Surrogate-model predictions

When Cl on C's site next to interstitial N in 4H-SiC (space group P63mc) is calculated with ML-HSE06, the energy gain upon Cl_C(0) + N_i(-1) → Cl_C–N_i(-1) is 1.36 eV.
We ran ML-HSE06 on interstitial Fe next to interstitial vanadium (V, which isn't a vacancy) in β-Si3N4 (space group P63/m) and found that its binding energy Eb (energy cost of separating the pair) for Fermi energy at mid-gap is 0.74 eV.
We ran ML-HSE06 on a complex of Fe substituting for Ga and Te occupying one O site at nearest-neighbour separation in β-Ga2O3 and found that its pair binding energy at total charge +4 is 0.37 eV.
We ran ML-predicted HSE06 on a Sb atom occupying a Si site next to a H interstitial in low quartz (SiO2) and found that its binding energy (Fermi level at the valence band's top) is -1.14 eV.
When a complex of substitutional W on the Hf site and Si at a site normally held by O at nearest-neighbour separation in baddeleyite-type HfO2 is calculated with estimated HSE06, the binding energy (positive if they attract) (between neutral defects) is 2.56 eV.
We ran estimated HSE06 on the La_Cu-Ti_Cu pair in cuprite Cu2O and found that its binding energy (positive if they attract) (La_Cu(0) + Ti_Cu(+1) → La_Cu–Ti_Cu(+1)) is 0.42 eV.
When a nearest-neighbor pair of Y substituting for Ga and an Y_Ga substitution in alpha-GaN is calculated with ML-estimated HSE06, the binding energy for Y_Ga(0) + Y_Ga(0) → Y_Ga–Y_Ga(0) is -0.11 eV.
When a nearest-neighbor pair of interstitial tin and tellurium in place of one oxygen atom in rutile SnO2 (space group P42/mnm) is calculated with ML-predicted HSE06, the binding energy (attraction positive) for Te_O(0) + Sn_i(+2) → Te_O–Sn_i(+2) is 0.52 eV.
We ran estimated HSE06 on a Cl_i interstitial paired with a H interstitial in wurtzite AlN and found that its binding energy when E_F lies at the conduction band's bottom is -0.03 eV.
When the B_Si-Zn_Si pair in hafnon (HfSiO4) is calculated with ML-predicted HSE06, the binding energy at E_F = the conduction band's bottom is -0.5 eV.
When interstitial Co next to interstitial H in α-Al2O3 is calculated with ML-HSE06, the stabilization energy of the pair in Co_i(+1) + H_i(+1) → Co_i–H_i(+2) is 0.07 eV.
We ran surrogate HSE06 on a nearest-neighbor pair of Sn at an In site and Ag substituting for In in InGaZnO4 (space group P2/m) (an ordered alloy) and found that its pair binding energy at total charge +2 is -0.22 eV.
We ran ML-predicted HSE06 on the La-on-Zr substitution as a nearest neighbour of one Ca atom in place of a host Zr atom in HfZrO4 (space group Pc) (an ordered alloy) and found that its binding energy with pair and constituents neutral is 0.62 eV.
We ran ML-HSE06 on the Al_B-Zn_B complex in cubic BN and found that its stabilization energy of the pair in Al_B(0) + Zn_B(-1) → Al_B–Zn_B(-1) is -0.29 eV.
When the S vacancy as a nearest neighbour of Cu at an interstitial site in bulk 2H-WS2 is calculated with ML-HSE06, the binding energy (positive if they attract) (v_S(0) + Cu_i(+1) → v_S–Cu_i(+1)) is 0.88 eV.
We ran ML-predicted HSE06 on a complex of P at an O site and Zn on the Zr site in monoclinic ZrO2 and found that its neutral complex dissociation energy is 5.02 eV.